Within ML-RPBE, the (001) surface plane of In$_{3}$Te$_{4}$ (C2/m, No. 12) is found to have a DFT (RPBE) adsorption energy for C* of 4.45 eV.
Tl2ZrF6 (P42/mnm) was studied in ML-r²SCAN, where its shear modulus G equals 7.7 GPa.
calcium in ruthenium at 900 K was studied in ML-r²SCAN, where its ΔG$_{seg}$ (bulk → GB) equals -1.11 eV.
Sr6Pt (Pnma) was studied in ML-r²SCAN, where its E$_{form}$ equals -0.32 eV per atom.
Within ML-HSE, In$_{2}$S$_{5}$Se$_{2}$TaTl$_{3}$ (C2/c, No. 15) is found to have a predicted bandgap energy of 2.35 eV.
Within ML-r²SCAN, the (11-2) surface of Yb2IrGe2 (C2/m) is found to have a WF of 3.66 eV.
the Sc$_{3}$FeC$_{4}$/Ge(100) contact was studied in ML-r²SCAN, where its specific interface energy γ$_{i}$ equals 0.10 J m⁻².
CaMgS$_{2}$ (R-3m, No. 166) (at 300 K) was studied in ML-r²SCAN, where its phonon thermal conductivity of the isotopically pure crystal equals 8.8 W/mK.
Within ML-r2SCAN+rVV10, Ba$_{8}$PPd$_{3}$ (R-3m, No. 166) is found to have an incompressibility of 12.7 GPa.
Within ML-r2SCAN+rVV10, bilayer Mg$_{2}$Al$_{2}$Se$_{5}$ (remark: this method failed a lab check) is found to have a W$_{sep}$ of 0.239 J m⁻².
Within ML-r²SCAN, Mn$_{5}$Pd$_{7}$Sb$_{3}$ (R3m, No. 160) is found to have an E$_{form}$ of -0.45 eV per atom.
the RhTe/ZnSe(110) contact was studied in ML-r²SCAN, where its specific interface energy γ$_{i}$ equals 0.67 J m⁻².
Within ML-r2SCAN+rVV10 with HSE06 band edges, the 1T-TaSe$_{2}$/single-layer GeS contact (remark: this method failed a lab check) is found to have a Schottky barrier Φ$_{n}$ of 1.81 eV.
A zinc vacancy in O$_{4}$Sr$_{3}$Zn (Pmn2$_{1}$, No. 31) (in the growth that favours it most) was studied in ML-r2SCAN with HSE06 band edges (remark: further charges may be stable), where its defect formation energy at mid-gap equals 1.99 eV.
Within ML-r2SCAN with HSE06 band edges, the CaAl$_{2}$/H-terminated diamond(100) contact (remark: this method failed a lab check) is found to have a Schottky barrier Φ$_{n}$ of 3.78 eV.
Within ML-r2SCAN+rVV10, a-Zr$_{0.42}$Sr$_{0.4}$Si$_{0.18}$O$_{1.6}$ (remark: a learned potential made the glass) is found to have a volumetric mass density of 4.48 g/cc.
Within ML-GGA-PBEsol, AgPd$_{14}$Sn (P4/mmm, No. 123) is found to have a predicted bandgap energy of 0.00 eV.
Within ML-r2SCAN+rVV10 with HSE06 band edges, selenium on the cadmium site in Cd$_{4}$MgSe$_{5}$ (I-4m2, No. 119) (in the growth that favours it most) (remark: further charges may be stable) is found to have a defect formation energy at mid-gap of 1.62 eV.
The (213) surface of Mg2P (I4/mmm) was studied in ML-r2SCAN+rVV10, where its WF equals 3.11 eV.
Within ML-r2SCAN, quasi-harmonic to first order, Dy$_{6}$S$_{8}$Tm (Fm-3m, No. 225) is found to have an average linear CTE at 300 K (r2SCAN) of 10.2 ppm/°C.
MgPt$_{2}$Y$_{2}$ (C2/m, No. 12) was studied in ML-r²SCAN, where its E$_{form}$ equals -1.09 eV per atom.
Within ML-HSE06 + SOC, an Al$_{0.0625}$Ga$_{0.9375}$As$_{0.8125}$Sb$_{0.1875}$/AlAs$_{0.8125}$P$_{0.1875}$ heterostructure, strained to GaAs (001) (remark: this method failed a lab check) is found to have a valence band discontinuity ΔE$_{v}$ (positive if higher in Al$_{0.0625}$Ga$_{0.9375}$As$_{0.8125}$Sb$_{0.1875}$) of 0.94 eV.
Within ML-HSE, the (001) surface plane of Ag$_{2}$PtS$_{6}$ (C2/m, No. 12) (from the bulk band edges) is found to have an ionization energy of 5.54 eV.
an In$_{0.5}$Al$_{0.5}$P/In$_{0.625}$Al$_{0.3125}$Ga$_{0.0625}$As$_{0.1875}$P$_{0.8125}$ heterostructure, strained to AlAs$_{0.75}$P$_{0.25}$ (001) was studied in ML-HSE06 + SOC (remark: this method failed a lab check), where its conduction band discontinuity ΔE$_{c}$ (positive if higher in In$_{0.625}$Al$_{0.3125}$Ga$_{0.0625}$As$_{0.1875}$P$_{0.8125}$) equals 0.08 eV.